Q: What does ML-r2SCAN meta-GGA give for Bi2In9Zn (001) [P4/mmm]?
A: The surface energy is 0.31 J/m2.